Predictions of a model fitted to DFT (not simulated directly).

With ML-r2SCAN+rVV10, we obtain for MnO2 (110) covered by NbSe2 (0001) (remark: this method failed a lab check) a work of separation of 0.47 J/m².

With ML-r2SCAN+rVV10, we obtain for HfInScS5 (P6_3/mmc) (remark: without LO-TO splitting) a highest zone-center phonon frequency of 389 cm⁻¹.

With ML-DFT-r2SCAN, we obtain for Tm2GaIr (Cmcm) a formation energy of -0.90 eV per atom.

Calculations on amorphous Ge18Si8S74 with ML-r2SCAN+D3 (remark: a learned potential made the glass) yield an estimated gap without tail states of 2.51 eV.

With ML-r2SCAN+rVV10 with HSE06 band edges, we obtain for ML InSe contacted by Zr (0001) (remark: this method failed a lab check) an electron barrier of 0.98 eV.

Calculations on Ti2BH (R-3m) with ML-DFT-r2SCAN yield a shear modulus of 91 GPa.

With ML-HSE06, on the structure from r2SCAN, we obtain for MgK2S2 (Ibam) an electronic permittivity in HSE06 of 3.16.

Calculations on a neutral Tl vacancy in Tl9SmTe6 (I4/m) (Tl-rich) with ML-r2SCAN+rVV10 yield a formation energy of 0.79 eV.

With ML-DFT-r2SCAN, we obtain for V4C3 (Cmmm) a resistivity at 300 K of 28.7 μΩ cm.

With ML-DFT-HSE06, we obtain for a V_O center in Ba2GeO4 (P2_1/c) (remark: further charges may be stable) a transition level above valence band (+1/0) of 2.55 eV.

With ML-r2SCAN+rVV10, we obtain for C10H8Cl2As2S2Sn (C2/c) a mean electron effective mass of 2.30 electron masses.

With ML-r2SCAN+rVV10, we obtain for TaNa5O4Br2 (Amm2) a hole mass of 5.3 m_e.

With ML-DFT-HSE06, we obtain for La2Nb3O8Pt2 (Pnnm) an estimated band gap of 0.07 eV.

With ML-HSE06 with spin–orbit coupling, we obtain for the InSb0.0625As0.9375/Hg0.4375Zn0.5625Se0.125Te0.875 interface, strained to GaAs0.1Sb0.9 (110) (remark: this method failed a lab check) an electron barrier from the first layer into the second of 0.70 eV.

Calculations on Mo at infinite dilution in Sb (R-3m) with ML-r2SCAN+rVV10 yield a heat of solution from its element of 2.26 eV.

Calculations on MoSe2Te (P-1) with ML-r2SCAN+U yield an estimated band gap of 0.66 eV.

With ML-r2SCAN+rVV10, we obtain for the interface between Os (0001) and B-terminated ScB2 (0001) (remark: this method failed a lab check) a work of separation of 5.74 J/m².

Calculations on the (111) surface of ScRhTe (F-43m) (from the bulk band edges) with ML-DFT-HSE06 yield an ionization potential of 4.36 eV.

With ML-r2SCAN+rVV10 with HSE06 band edges, we obtain for the interface between Cu (111) and NaTaO3 (010) an electron barrier of 0.60 eV.

Calculations on an Ir_Ca center in IrSnCa2O6 (P2_1/c) with ML-r2SCAN with HSE06 band edges (remark: further charges may be stable) yield a transition level above valence band (0/-1) of 1.61 eV.

With ML-r2SCAN+rVV10, we obtain for the interface between Ca (111) and AlN (11−20) (remark: this method failed a lab check) a work of separation of 1.45 J/m².

Calculations on monolayer MoSSe (S side down) on PtTe with ML-r2SCAN+rVV10 yield a unrelaxed work of separation of 0.34 J/m².

Calculations on amorphous Sn65Ti35 oxide with ML-r2SCAN+rVV10 (remark: a learned potential made the glass) yield a Young's modulus of 126 GPa.

With ML-DFT-r2SCAN, we obtain for La2NiGe2 (C2/m) a resistivity at 300 K of 140 μΩ cm.

With ML-DFT-r2SCAN, we obtain for ZrSi2 on GaN (0001) an interface energy of 0.62 J/m².

Calculations on RuAl on Si (111) with ML-DFT-r2SCAN yield an interface energy of 0.20 J/m².

Calculations on orthorhombic SrZrO3 (001) covered by OsP2 (101) with ML-r2SCAN+rVV10 (remark: this method failed a lab check) yield a work of separation of 1.69 J/m².

With ML-B3LYP, we obtain for AlCuS2 (I-42d) a static dielectric constant of 7.4.

Calculations on the (111) C17H13NOS2 surface (P-1) with ML-r2SCAN+rVV10 yield an ionization potential of 5.09 eV.

Calculations on Zn4NiCo3 (P4mm) with ML-DFT-r2SCAN yield an estimated band gap of 0.00 eV.

Calculations on a Zr_i center in SiZrO4 (P2_1) (in the growth that favours it most) with ML-r2SCAN with HSE06 band edges (remark: further charges may be stable) yield a formation energy with Fermi level in mid gap of 3.24 eV.

With ML-r2SCAN with HSE06's shift, we obtain for amorphous B50Ag36Ti14 oxide (remark: a learned potential made the glass; this method failed a lab check) an estimated Tauc gap of 3.75 eV.